Machine-learning estimates, not calculations

Calculations on Fd-3m YPt2(110) on Im-3m V(110) with surrogate r2SCAN+rVV10 yield an interface separation energy of 4.53 J/m2.
With surrogate r2SCAN+rVV10, we obtain for Fm-3m MgS(100) on R-3m NaYS2(10-14) an interface separation energy of 0.45 J/m2.
Calculations on tetragonal GeO$_2$ (100) on a tetragonal BaZrN$_2$ (001) substrate with surrogate r2SCAN+rVV10 yield an interface separation energy of 0.96 J/m2.
With surrogate r2SCAN+rVV10, we obtain for cubic Ca (110) on a body-centered cubic Nb (110) substrate an interface separation energy of 1.75 J/m2.
With surrogate r2SCAN+rVV10, we obtain for tetragonal MgH$_2$ (110) on a cubic KCl (100) substrate an interface separation energy of 0.25 J/m2.
Calculations on cubic SiC$_2$N$_4$ (100) on a cubic PbSe (100) substrate with surrogate r2SCAN+rVV10 yield an interface separation energy of 0.48 J/m2.
With surrogate r2SCAN+rVV10, we obtain for cubic InAs (111)A on a B3 AlSb (111)B substrate an interface separation energy of 2.13 J/m2.
With surrogate r2SCAN+rVV10, we obtain for I4/mmm Ba4Sb2O(001) on Fm-3m Cs2PtCl6(111) an interface separation energy of 0.53 J/m2.